Rough figures, taken from calculations and perturbed at random

formula  system  functional  transition level above valence band (0/-2) [eV]
beta-Ga2O3  Li(Ga)–V(O) pair  approximate HSE06  3.68